None of the values below was calculated or measured; each is a machine-learned estimate of what the named method would yield. Some random noise has been added.

In estimated DFT-HSE06, the E_bind for neutral defects (energy released on pairing) associated with the Ta_{i}-Al_{Si} complex in diamond cubic Si is about 2.0 eV.
Modelling a zinc interstitial next to a zinc interstitial in zinc-blende Si0.5Ge0.5 (F-43m, cubic, an ordered alloy) with estimated DFT-HSE06, one finds that the binding energy (positive if they attract) (between neutral defects) is 0.67 eV.
Result for a cluster of two N and one Sb substituted next to a vacancy in elemental silicon (remark: all defects neutral), estimated DFT-HSE06 level, overall binding energy: about 6.5 eV.
Within estimated DFT-HSE06, the association energy (isolated defects minus complex) for neutral pair from neutral constituents for a substitutional Sr impurity next to a substitutional vanadium impurity in silicon comes to 3.37 eV.
